Output of a DFT surrogate for materials that may not exist.

When Sr2UO2(PO4)2 in P-1 is calculated with ML-r2SCAN shifted to the HSE06 gap, the η_max of an ideal 0.5 μm thick solar cell (direct transitions only) is 0.0 %. When Ag2Zn3Cl8 in C2/m is calculated with ML-r2SCAN shifted to the HSE06 gap, the η_max of an ideal 0.5 μm thick solar cell (direct transitions only) is 0.0 %. When Cd3Ge2O7 in C2 is calculated with ML-r2SCAN shifted to the HSE06 gap, the η_max of an ideal 0.5 μm thick solar cell (direct transitions only) is 2.7 %. We ran ML-r2SCAN+rVV10 shifted to the HSE06 gap on BaH2At in Fmmm and found that its η_max of an ideal 0.5 μm thick solar cell (direct transitions only) is 0.1 %. We ran ML-r2SCAN shifted to the HSE06 gap on Ca2WF8 in C2/m and found that its η_max of an ideal 0.5 μm thick solar cell (direct transitions only) is 0.4 %. We ran ML-r2SCAN shifted to the HSE06 gap with spin–orbit coupling on Sr4Ca5Y6O18 in P4/mmm and found that its η_max of an ideal 0.5 μm thick solar cell (direct transitions only) is 0.0 %. When ZrCoO3 in C2/m is calculated with ML-r2SCAN+rVV10 shifted to the HSE06 gap, the η_max of an ideal 0.5 μm thick solar cell (direct transitions only) is 0.0 %. When CaMn2F6 in Pbcn is calculated with ML-r2SCAN+U shifted to the HSE06 gap, the η_max of an ideal 0.5 μm thick solar cell (direct transitions only) is 0.0 %. When NaPbInS3 in P21/m is calculated with ML-r2SCAN shifted to the HSE06 gap with spin–orbit coupling, the η_max of an ideal 0.5 μm thick solar cell (direct transitions only) is 17.6 %. We ran ML-r2SCAN+rVV10 shifted to the HSE06 gap on Sr2SnTe4 in P2_1/m and found that its η_max of an ideal 0.5 μm thick solar cell (direct transitions only) is 20.9 %. We ran ML-r2SCAN+rVV10 shifted to the HSE06 gap on CsLuBeSe3 in Cmcm and found that its η_max of an ideal 0.5 μm thick solar cell (direct transitions only) is 2.8 %. When Y6WO12 in R-3 is calculated with ML-r2SCAN shifted to the HSE06 gap, the η_max of an ideal 0.5 μm thick solar cell (direct transitions only) is 0.1 %. When Ba3Y2(PO4)4 in P-1 is calculated with ML-r2SCAN shifted to the HSE06 gap, the η_max of an ideal 0.5 μm thick solar cell (direct transitions only) is 0.0 %. We ran ML-r2SCAN+U shifted to the HSE06 gap on PbMnFe4O8 in F-43m and found that its η_max of an ideal 0.5 μm thick solar cell (direct transitions only) is 15.1 %. We ran ML-r2SCAN+rVV10 shifted to the HSE06 gap on Mg5Ga2Se8 in Cmce and found that its η_max of an ideal 0.5 μm thick solar cell (direct transitions only) is 9.6 %. When Tl2RuBr2F4 in R-3 is calculated with ML-r2SCAN shifted to the HSE06 gap, the η_max of an ideal 0.5 μm thick solar cell (direct transitions only) is 16.4 %. We ran ML-r2SCAN+rVV10 shifted to the HSE06 gap on Na2Y2AgP3S6 in P2_1/m and found that its η_max of an ideal 0.5 μm thick solar cell (direct transitions only) is 7.8 %. When Y2CClF in R3m is calculated with ML-r2SCAN+rVV10 shifted to the HSE06 gap, the η_max of an ideal 0.5 μm thick solar cell (direct transitions only) is 19.9 %. When NiGaInTe4 in I-4 is calculated with ML-r2SCAN+rVV10 shifted to the HSE06 gap, the η_max of an ideal 0.5 μm thick solar cell (direct transitions only) is 25.0 %. When I3Cl7 in Cmce is calculated with ML-r2SCAN shifted to the HSE06 gap, the η_max of an ideal 0.5 μm thick solar cell (direct transitions only) is 7.1 %. When CaGe(PO4)2 in P-3 is calculated with ML-r2SCAN shifted to the HSE06 gap, the η_max of an ideal 0.5 μm thick solar cell (direct transitions only) is 0.0 %. When Sr4CrFeF14 in P21 is calculated with ML-r2SCAN+U shifted to the HSE06 gap, the η_max of an ideal 0.5 μm thick solar cell (direct transitions only) is 0.2 %. When SrLa2F8 in C2/m is calculated with ML-r2SCAN shifted to the HSE06 gap, the η_max of an ideal 0.5 μm thick solar cell (direct transitions only) is 0.0 %. When Li2RbRhF6 in Fm-3m is calculated with ML-r2SCAN shifted to the HSE06 gap, the η_max of an ideal 0.5 μm thick solar cell (direct transitions only) is 0.0 %. We ran ML-r2SCAN+rVV10 shifted to the HSE06 gap on Rb2Pt3Se4 in Fmmm and found that its η_max of an ideal 0.5 μm thick solar cell (direct transitions only) is 18.5 %. We ran ML-r2SCAN+rVV10 shifted to the HSE06 gap on Sr18H24K2O8Cr2 in P-1 and found that its η_max of an ideal 0.5 μm thick solar cell (direct transitions only) is 16.3 %. When Bi3Mn2O7 in Cm is calculated with ML-r2SCAN+U shifted to the HSE06 gap, the η_max of an ideal 0.5 μm thick solar cell (direct transitions only) is 23.4 %. We ran ML-r2SCAN+U shifted to the HSE06 gap on ordered W0.6Mo0.4O3 in P2_1/m and found that its η_max of an ideal 0.5 μm thick solar cell (direct transitions only) is 1.8 %. When Gd2SF4 in P4_2/mnm is calculated with ML-r2SCAN shifted to the HSE06 gap, the η_max of an ideal 0.5 μm thick solar cell (direct transitions only) is 0.0 %. We ran ML-r2SCAN shifted to the HSE06 gap on Rb3Nd(BO3)2 in Pnma and found that its η_max of an ideal 0.5 μm thick solar cell (direct transitions only) is 0.0 %. When RbK2AgO2 in Pnnm is calculated with ML-r2SCAN shifted to the HSE06 gap, the η_max of an ideal 0.5 μm thick solar cell (direct transitions only) is 1.1 %. When SrV9Zn10O27 in P1 is calculated with ML-r2SCAN+U shifted to the HSE06 gap, the η_max of an ideal 0.5 μm thick solar cell (direct transitions only) is 25.0 %.